These calculated values have been blurred a little, so none is exact

crystal	space group	case	theory	remark	result
ZrO2	P42/nmc	interstitial Cl diffusion, tetragonal, charge +1	approximate r2SCAN	r2SCAN's barrier changed by -1.27 eV from the smaller supercell to the larger, so it may not be converged in the cell's size; With this defect the whole of the smaller supercell can distort from the tetragonal structure, and fall in r2SCAN by 1.2 eV	migration enthalpy (within the (0 0 1) plane) 1.01 eV
ZnO	P63mc	interstitial Ar atom, q = 0, wurtzite	approximate r2SCAN	-	migration barrier (within the (0 0 1) plane) 0.36 eV